Na$_{2}$PtO$_{2}$(011) (Immm) with a BP(111)B (F-43m) overlayer / ML-r²SCAN+rVV10 with HSE06 band edges / valence band offset (BP relative to Na$_{2}$PtO$_{2}$): 0.81 eV
KTaB2O6 (Pmn21) / ML-r2SCAN / direction-averaged coefficient of linear thermal expansion (CLTE) at room temperature: 9.8 ppm/°C
InGa$_{3}$F$_{4}$ (P6$_{3}$mc) / ML-HSE06 / predicted band gap E$_{g}$: 1.34 eV
Ca$_{2}$SnSe$_{2}$S$_{2}$ (P2$_{1}$/m) / ML-HSE06 / predicted band gap E$_{g}$: 1.74 eV
Pd$_{3}$NbGa (Cmcm), (0 1 0) facet / ML-r2SCAN / surface energy γ: 1.57 J m⁻²
ZrO$_{2}$ covered by crystalline Mo$_{3}$ScC$_{4}$, with 7 interfacial O atoms per nm² / ML-r2SCAN (remark: a learned potential made the glass) / unrelaxed work of separation: 3.29 J m⁻²
Li$_{5}$O$_{9}$ (P-1), (1 0 -1) facet / ML-r²SCAN+U+rVV10 / surface energy γ: 0.39 J m⁻²
Ni$_{5}$H$_{14}$C$_{5}$S$_{2}$O$_{3}$ (P2$_{1}$), H_S + S_H antisite pair, charge: 0 / ML-r2SCAN / energy cost of swapping two nearby atoms: 1.63 eV
ZrSiO$_{4}$(100) (I4$_{1}$/amd) with a MgSc$_{2}$S$_{4}$(110) (Fd-3m) overlayer / ML-r²SCAN+rVV10 with HSE06 band edges / valence band offset (MgSc$_{2}$S$_{4}$ relative to ZrSiO$_{4}$): 2.69 eV
MgCd3Ga4AsP3S4 (I212121) / ML-r²SCAN+rVV10 / E$_{form}$: -0.68 eV atom⁻¹
SrPbSi$_{2}$O$_{6}$ (Cmcm) / ML-r2SCAN (remark: without LO-TO splitting) / ω$_{max}$(Γ): 1105 cm-1
Sc$_{4}$C$_{2}$TeS (P-6m2), (11-20) facet / ML-r2SCAN / work function: 3.37 eV